# Machine-learning estimates for known or invented materials (not calculations)

GaTlO2 (R-3m), at T = 300 K
functional: ML-r2SCAN+rVV10
κ_lat without phonon-isotope scattering: 7.3 W/(m K)

Ni3Fe5P3 (I4mm)
functional: ML-r²SCAN
unscreened plasma frequency: 2.23 eV

Zr0.56B0.44O1.208N0.381 glass
functional: ML-r2SCAN+rVV10
remark: a learned potential made the glass
formation energy per atom (E_form): -2.71 eV atom⁻¹

sodium metaphosphate (Cc)
functional: ML-r²SCAN
static relative permittivity: 5.14

FeTaO4 (I41md)
functional: ML-PBEsol+U
remark: without LO-TO splitting
highest-frequency Γ mode without LO–TO splitting: 841 cm⁻¹

Bi2AuPr (R3m)
functional: ML-r2SCAN+rVV10
shear modulus of elasticity: 22.6 GPa

Ba3Hf2Sc15Zn3O2 (I4mm)
functional: ML-r²SCAN
unscreened plasma frequency: 1.52 eV

Pb2PdO3 (R-3m), (0001) surface, from the bulk band edges
functional: ML-r²SCAN
IP: 4.01 eV

SnSiS3(010) slab (P21/c), from the bulk band edges
functional: ML-r2SCAN+rVV10
IP: 5.78 eV

TlCuHgSiTe4 (I-4), neutral Tl vacancy, Tl-rich
functional: ML-r2SCAN+rVV10
E_f: 0.63 eV

Pt(001) on Na2O(111) (antifluorite structure)
functional: ML-r2SCAN+rVV10
remark: this method failed a lab check
work of separation W_sep: 0.92 J m-2

film of cubic ZrO2 (110) on tetragonal AlGaAs2 (100) [zincblende (110)], fit 2
functional: ML-r2SCAN+rVV10
remark: this method failed a lab check
work of separation W_sep: 1.31 J m-2